# Predictions of a model fitted to DFT for materials that may not exist

## monoclinic K3SeCl7 [Cm, monoclinic]
ML-r²SCAN+rVV10 shifted to the HSE06 gap results
estimated absorption threshold measured from the band-gap energy: 0.09 eV